Estimated by a model fitted to DFT

According to ML-r2SCAN+rVV10, hexagonal CrSb(10$\bar{1}$0) on bcc W(110) has an ideal work of separation (W$_{sep}$) of 3.41 J m⁻².
According to ML-r2SCAN+rVV10, Pm-3m Pd3Sn(111) on Fm-3m DyH2(111) has an ideal work of separation (W$_{sep}$) of 2.28 J m⁻².
At the ML-r2SCAN+rVV10 level, Fe(110) deposited on HfGeO$_{4}$(112) (remark: this method failed a lab check: a work of adhesion's change between two substrates) shows a separation work of 2.31 J m⁻².
According to ML-r2SCAN+rVV10, C15 YPt$_{2}$(111) on β-Ta$_{2}$N(11$\bar{2}$$\bar{1}$) has an ideal work of separation (W$_{sep}$) of 3.95 J m⁻².
According to ML-r2SCAN+rVV10, cubic ZrB$_{12}$(111) on MoSi2-type TaNi$_{2}$(110) has an ideal work of separation (W$_{sep}$) of 5.45 J m⁻².
According to ML-r2SCAN+rVV10, cubic ScPt$_{3}$(110) on orthorhombic Bi$_{2}$S$_{3}$(100) (remark: this method failed a lab check: work of separation) has an ideal work of separation (W$_{sep}$) of 1.62 J m⁻².
At the ML-r2SCAN+rVV10 level, tetragonal BaTiO$_{3}$(100) on rhombohedral BiI$_{3}$(01$\bar{1}$2) shows an ideal work of separation (W$_{sep}$) of 0.42 J m⁻².
According to ML-r2SCAN+rVV10, CrB-type NiB(010) on hexagonal TiB$_{2}$(10$\bar{1}$2) has an ideal work of separation (W$_{sep}$) of 3.82 J m⁻².
According to ML-r2SCAN+rVV10, P6/mmm YB2(10-11) on Cmcm NiB(111) has an ideal work of separation (W$_{sep}$) of 3.09 J m⁻².
According to ML-r2SCAN+rVV10, α-Ti$_{3}$SiC$_{2}$(0001) on fcc Pd(100) has an ideal work of separation (W$_{sep}$) of 5.39 J m⁻².
According to ML-r2SCAN+rVV10, tetragonal Cr$_{5}$B$_{3}$(001) on cubic CoSi$_{2}$(110) has an ideal work of separation (W$_{sep}$) of 5.04 J m⁻².
At the ML-r2SCAN+rVV10 level, Pm-3m FeRh(110) on P4/mmm FePt(101) shows an ideal work of separation (W$_{sep}$) of 4.29 J m⁻².
At the ML-r2SCAN+rVV10 level, Pnma FeB(210) on R-3m NaInS2(10-14) (remark: this method failed a lab check: work of separation) shows an ideal work of separation (W$_{sep}$) of 0.94 J m⁻².
At the ML-r2SCAN+rVV10 level, Fm-3m Ni(111) on I-42d CuInSe2(103) (remark: this method failed a lab check: work of separation) shows an ideal work of separation (W$_{sep}$) of 2.1 J m⁻².
According to ML-r2SCAN+rVV10, Pm-3n V3Ge(100) on I41/amd Sn(101) has an ideal work of separation (W$_{sep}$) of 2.67 J m⁻².
According to ML-r2SCAN+rVV10, cubic RbCl(100) on hexagonal LaBr$_{3}$(11$\bar{2}$0) has an ideal work of separation (W$_{sep}$) of 0.2 J m⁻².